ML-HSE06 predicts that Ba<sub>6</sub>AuTa<sub>2</sub>N (barium gold tantalum nitride) (P2<sub>1</sub>/c, no. 14) has a predicted bandgap of 0.00 eV.